Approximate values from a learned model for known or invented materials:

crystal  space group  theory  remark  result
Fe₂SrZr  Fm3̄m  ML-r2SCAN meta-GGA  -  ε_2^inter(0.75 eV) 32.8
ordered Mg₀.₄Cd₀.₆Se  I4̄m2  ML-r²SCAN+rVV10  -  phonon free energy at 50 K 26.7 meV atom⁻¹
O₄Pb₂Ru  P4₃22  ML-r²SCAN+U and HSE06  -  energy-harvesting figure of merit FOM_max 0.14 GPa
In₂O₈Si₂Zn  F4̄3c  ML-r²SCAN + SOC  -  spin splitting of the conduction band 0.0 meV
Nd3InS6  P-31m  ML-r²SCAN+rVV10  -  bulk/shear modulus ratio 2.84
BPrS₃  Pna2₁  ML-r2SCAN meta-GGA  -  universal anisotropy index (5G_V/G_R + K_V/K_R − 6) 0.48
Ba₃GeO₂₄Ti₂V₆  C2/m  ML-r2SCAN meta-GGA  -  frequency of the highest polar LO mode 1033 cm⁻¹
Ag₂C₂Mn₂Sc₇Si₃Y₄  Cm  ML-r2SCAN meta-GGA  -  Fermi-level density of states 0.484 per eV per atom
Ge₄Pd₄Sr  P4/mmm  ML-r2SCAN meta-GGA  -  E_coh 4.24 eV/atom
Mo(110)/Sc-terminated ScB₂(112̄1)  -  ML-r²SCAN+rVV10  this method failed a lab check  angle of contact 97 degrees
Ni8Cu  Immm  ML-r²SCAN+rVV10  -  electronic density of states at the Fermi level N(E_F) 1.10 per eV per atom
Hf4Sc3Pd21Ru4  P4/mmm  ML-r2SCAN meta-GGA  -  ε_2^inter(5 eV) 8.9
S₂Sr₃  R3̄m  ML-r²SCAN+rVV10  -  ω_p,max 1.85 eV
Ti6CrCo5  Immm  ML-r2SCAN meta-GGA  -  hyperbolic window width 0.000 eV
Gd₂Sn₂O₇ (gadolinium stannate)  P4₁2₁2  ML-r2SCAN meta-GGA  -  phonon free energy at 100 K 59.8 meV atom⁻¹
Mg₅Tl₃  Cmmm  ML-r2SCAN meta-GGA  -  mean sound speed 1.65 km/s